Estimated by a model fitted to DFT

We ran ML-estimated r2SCAN+rVV10 on a film of CsCl-type TmTl(111) on trigonal Ti3O(0001) and found that its separation work is 3 J/m^2. We ran ML-estimated r2SCAN+rVV10 on a film of L12 VRh3(110) on tetragonal Mo3B2(100) and found that its separation work is 5.5 J/m^2. We ran ML-estimated r2SCAN+rVV10 on a film of cubic FeCo(110) on monoclinic Pt3Si(10-1) and found that its separation work is 3.7 J/m^2. We ran ML-estimated r2SCAN+rVV10 on a film of pyrite-type PdSb2(111) on hexagonal Mg(0001) and found that its separation work is 1.9 J/m^2. When a film of tetragonal Ti2N(210) on hexagonal NbN(10-10) is calculated with ML-estimated r2SCAN+rVV10, the separation work is 4.4 J/m^2. When Pnma Cr3C(010) on P-3m1 Er2O2Se(0001) is calculated with ML-estimated r2SCAN+rVV10 (remark: this method failed a lab check: work of separation), the separation work is 2.6 J/m^2. We ran ML-estimated r2SCAN+rVV10 on Pm-3m ScAl3(111) on Pm-3m TaIr3(111) and found that its separation work is 5 J/m^2. When Fe(110) on CaF2(111) (fluorite structure) is calculated with ML-estimated r2SCAN+rVV10 (remark: this method failed a lab check: a work of adhesion's change between two substrates), the ideal work of separation (W_sep) is 0.6 J/m^2. We ran ML-estimated r2SCAN+rVV10 on a film of orthorhombic HfSi2(010) on tetragonal TiGa3(001) and found that its separation work is 4.1 J/m^2. When Bi(0001) on YF3(111) (β-YF3 structure) is calculated with ML-estimated r2SCAN+rVV10 (remark: this method failed a lab check: a work of adhesion's change between two substrates), the ideal work of separation (W_sep) is 0.3 J/m^2. When a film of hcp Lu(10-10) on orthorhombic YGe3(021) is calculated with ML-estimated r2SCAN+rVV10, the separation work is 2.7 J/m^2. When the Cr(110)–LiTaO3(11−20) interface is calculated with ML-estimated r2SCAN+rVV10 (remark: this method failed a lab check: a work of adhesion's change between two substrates), the ideal work of separation (W_sep) is 2.1 J/m^2. When Pnnm OsP2(001) on F-43m CuCl(110) is calculated with ML-estimated r2SCAN+rVV10, the separation work is 1.4 J/m^2. We ran ML-estimated r2SCAN+rVV10 on a film of tetragonal TiAlN2(110) [rock salt (100)] on monoclinic GaTe(20-1) (remark: this method failed a lab check: work of separation) and found that its separation work is 0.4 J/m^2. When a film of hexagonal TaSi2(10-10) on tetragonal MnAl(001) is calculated with ML-estimated r2SCAN+rVV10, the separation work is 3.8 J/m^2. When a film of fcc Ag(110) on hexagonal Zr(10-11) is calculated with ML-estimated r2SCAN+rVV10, the separation work is 2.9 J/m^2. When the AgMg(110)–MoC(10−11) interface is calculated with ML-estimated r2SCAN+rVV10 (remark: this method has passed no lab check, and failed one on pairs that react), the ideal work of separation (W_sep) is 2.5 J/m^2. When a film of tetragonal MnAl(001) on trigonal TiTe2(0001) is calculated with ML-estimated r2SCAN+rVV10, the separation work is 1.4 J/m^2. When Pm-3m TmIn3(111) on P-6c2 BaTiSi3O9(0001) is calculated with ML-estimated r2SCAN+rVV10 (remark: this method failed a lab check: work of separation), the separation work is 1.9 J/m^2. We ran ML-estimated r2SCAN+rVV10 on a film of orthorhombic AuSn4(010) on orthorhombic YGe(010) and found that its separation work is 1.7 J/m^2. We ran ML-estimated r2SCAN+rVV10 on a film of hexagonal VP(10-10) on tetragonal Cu2CdSiTe4(001) (remark: this method failed a lab check: work of separation) and found that its separation work is 0.7 J/m^2. We ran ML-estimated r2SCAN+rVV10 on Pm-3m PrCd(111) on R-3 ScCl3(0001) (remark: this method failed a lab check: work of separation) and found that its separation work is 0.5 J/m^2. We ran ML-estimated r2SCAN+rVV10 on a film of hexagonal Be(0001) on cubic Ti2C(100) and found that its separation work is 3.1 J/m^2. We ran ML-estimated r2SCAN+rVV10 on a film of cubic Ir(111) on rhombohedral IrF3(0001) (remark: this method failed a lab check: work of separation) and found that its separation work is 2.1 J/m^2.